Estimates from a network trained on simulations for materials that may not exist (not first-principles results)

compound & symmetry & theory & result \\
\hline
Cs₄H₂IBr & P2/m & ML-r²SCAN shifted to the HSE06 gap+SOC & predicted absorption onset relative to the band gap 0.17 eV \\
Sr2NiHo4Ge3 & P-4m2 & ML-r2SCAN & density of states at the Fermi level 0.34 per eV per atom \\